Crystal	Space group	System	Functional	Remark	Result
Ta3Mo on top of amorphous Al2O3	-	-	ML-DFT (r2SCAN)	a learned potential made the glass	work per unit area to separate the interface without relaxation 2.9 J/m2
CaSnO3/PbHfO3 interface (substrate: YGaO3(001))	-	-	an ML model of a dielectric-dependent hybrid + SOC	this method failed a lab check	ΔEc (PbHfO3 relative to CaSnO3) -0.5 eV
a-SbTeSe (atomic ratio Sb:Te:Se = 27:25:48)	-	-	ML-r2SCAN with HSE06's shift	a learned potential made the glass; this method failed a lab check	predicted Tauc gap 0.9 eV
Cu9GaTaO11	Amm2, orthorhombic	-	ML-DFT (r2SCAN)	-	predicted E_gap 0.0 eV
CoSbP	Pbca, orthorhombic	(211) facet, from the bulk band edges	ML-hybrid DFT (HSE06)	-	ionization energy 5.1 eV
Cr4LaK2BO16	P2_1/c, monoclinic	-	ML-hybrid DFT (HSE06)	-	E_f -2.1 eV atom⁻¹
Pd (111)/1L-SnS junction	-	-	ML-r2SCAN+rVV10	-	energy per unit area to separate the interface into unrelaxed slabs 2.0 J/m2
Ir8In12ZrMg7	P4mm, tetragonal	-	ML-DFT (r2SCAN)	-	shear modulus G 50 GPa
a-CuZnH (atomic ratio Cu:Zn:H = 67:13:20, 2.069 g/cc)	-	-	ML-r2SCAN+rVV10	a learned potential made the glass	formation energy 0.2 eV atom⁻¹
Fe2Zn2Mn3GeO12	C2/c, monoclinic	-	ML-DFT (r2SCAN)	-	r2SCAN high-frequency relative permittivity 5.8
a-ZnGeAs (atomic ratio Zn:Ge:As = 9:43:48)	-	-	ML-r2SCAN with HSE06's shift	a learned potential made the glass; this method failed a lab check	predicted Tauc gap 0.7 eV
BiAsS4	P2_1/c, monoclinic	-	ML-r2SCAN+rVV10	without LO-TO splitting	ω_max(Γ) 439 1/cm
B4GeO8	C2/m, monoclinic	-	ML-DFT (r2SCAN)	-	static dielectric constant ε0 7
Sn	Fd-3m, cubic	dilute Mo impurity	ML-DFT (r2SCAN)	-	solution energy referenced to the solute's elemental chemical potential 3.2 eV
amorphous As13Zn12Te75	-	-	ML-r2SCAN+rVV10	a learned potential made the glass	dens. 5.5 g/cc
a-CoP (atomic ratio Co:P = 53:47)	-	-	ML-DFT (r2SCAN)	a learned potential made the glass; the modulus is about 15% above a fully relaxed glass's	Young modulus 165 GPa